Estimates for ideal, clean interfaces

Compound & Functional & Remark & Work of separation [J/m²] \\
\hline
film of Nb(111) on FeSn(10-10) & estimated r2SCAN+rVV10 & - & 3.18 \\
film of ScAl3(110) on RbYS2(10-14) & estimated r2SCAN+rVV10 & this method failed a lab check: work of separation & 0.84 \\
Be(0001)/K2NiF4-structured Sr2TiO4(001) & estimated r2SCAN+rVV10 & this method failed a lab check: a work of adhesion's change between two substrates & 1.12 \\
Im-3m Fe(111) on Cmcm TiSi2(021) & estimated r2SCAN+rVV10 & - & 4.41 \\
film of Mo2N(001) on ZrH2(101) & estimated r2SCAN+rVV10 & - & 2.91 \\
film of MgAg(100) on KCl(100) & estimated r2SCAN+rVV10 & this method failed a lab check: work of separation & 0.26 \\
film of Ni3N(0001) on Ti2GaN(0001) & estimated r2SCAN+rVV10 & - & 5.99 \\
film of BaBiO3(111) on MgH2(110) & estimated r2SCAN+rVV10 & - & 2.15 \\